At the ML-r2SCAN+rVV10 level, non-crystalline As12Se88 (at.%) (remark: a learned potential made the glass) shows a material density of 4.24 g/cm^3.

At the ML-r2SCAN+rVV10 level, non-crystalline Zr0.46Hf0.41Al0.13O1.5N0.29 (remark: a learned potential made the glass) shows a material density of 7.08 g/cm^3.

At the ML-r2SCAN+rVV10 level, amorphous Hf65Sr35 oxide (remark: a learned potential made the glass) shows a material density of 7.55 g/cm^3.

At the ML-r2SCAN+rVV10 level, non-crystalline (B2O3)0.517(P2O5)0.178(SiO2)0.305 (remark: a learned potential made the glass) shows a material density of 2.12 g/cm^3.

According to ML-r2SCAN+rVV10, non-crystalline (Ta2O5)0.515(ZrO2)0.333(SiO2)0.152 (remark: a learned potential made the glass) has a material density of 6.66 g/cm^3.

According to ML-r2SCAN+rVV10, amorphous Ta67K21Au12 oxide (remark: a learned potential made the glass) has a material density of 7.04 g/cm^3.

At the ML-r²SCAN level, a-Co87Zr2Si11 (at.%) (remark: a learned potential made the glass) shows a material density of 8.36 g/cm^3.

According to ML-r2SCAN+rVV10, amorphous Sb44Ga21Te35 (remark: a learned potential made the glass) has a material density of 5.79 g/cm^3.

At the ML-r2SCAN+rVV10 level, non-crystalline Ge44Te42Se14 (at.%) (remark: a learned potential made the glass) shows a material density of 5.29 g/cm^3.

According to ML-r2SCAN+rVV10, amorphous Si82B18 oxynitride with 8% N (remark: a learned potential made the glass) has a material density of 2.20 g/cm^3.

At the ML-r2SCAN+rVV10 level, non-crystalline Si42As8Te50 (at.%) (remark: a learned potential made the glass) shows a material density of 4.18 g/cm^3.

At the ML-r2SCAN+rVV10 level, non-crystalline (SiO2)0.701(Y2O3)0.299 (remark: a learned potential made the glass) shows a material density of 3.79 g/cm^3.

According to ML-r2SCAN+rVV10, non-crystalline (HfO2)0.87(SrO)0.13 (remark: a learned potential made the glass) has a material density of 8.77 g/cm^3.

According to ML-r2SCAN+rVV10, amorphous Si59Ba41 oxynitride with 50% N (remark: a learned potential made the glass) has a material density of 4.22 g/cm^3.

According to ML-r²SCAN, amorphous Fe54C20Zr10Nb16 (remark: a learned potential made the glass) has a material density of 7.44 g/cm^3.

At the ML-r2SCAN+rVV10 level, non-crystalline Na0.56Hf0.44O0.92N0.16 (remark: a learned potential made the glass) shows a material density of 6.24 g/cm^3.

At the ML-r²SCAN level, a-Ti55Co37B8 (at.%) (remark: a learned potential made the glass) shows a material density of 6.08 g/cm^3.

At the ML-r2SCAN+rVV10 level, amorphous Sb29As6Te39S26 (remark: a learned potential made the glass) shows a material density of 5.12 g/cm^3.

According to ML-r2SCAN+rVV10, non-crystalline (Al2O3)0.549(Bi2O3)0.221(TeO2)0.23 (remark: a learned potential made the glass) has a material density of 5.29 g/cm^3.

At the ML-r2SCAN+rVV10 level, non-crystalline (Ta2O5)0.704(Al2O3)0.148(TiO2)0.148 (remark: a learned potential made the glass) shows a material density of 6.78 g/cm^3.

According to ML-r2SCAN+rVV10, non-crystalline (HfO2)0.749(La2O3)0.17(SiO2)0.082 (remark: a learned potential made the glass) has a material density of 7.97 g/cm^3.

At the ML-r2SCAN+rVV10 level, non-crystalline (Al2O3)0.408(SiO2)0.338(SrO)0.254 (remark: a learned potential made the glass) shows a material density of 3.12 g/cm^3.

At the ML-r2SCAN+rVV10 level, amorphous Ti22Se58Bi20 (remark: a learned potential made the glass) shows a material density of 5.66 g/cm^3.

According to ML-r2SCAN+rVV10, non-crystalline Sc32Mg27Te41 (at.%) (remark: a learned potential made the glass) has a material density of 4.12 g/cm^3.